{"compound": "Cs2Be2O3", "space_group": "P21/c", "method": "ML-DFT-HSE06", "estimated band gap [eV]": 4.83}
{"compound": "CdGa₃AsTe₄", "space_group": "#1", "method": "ML-r2SCAN+rVV10", "bulk elastic modulus [GPa]": 39.3}
{"compound": "rhombohedral HgIn(112̄0)/cubic ZnSe(110) contact", "method": "ML-r2SCAN+rVV10 with HSE06 band edges", "remark": "this method failed a lab check", "n-type SBH [eV]": 0.99}
{"compound": "Bi2CoO4", "space_group": "P1", "method": "ML-DFT-HSE06", "optical dielectric constant": 5.33}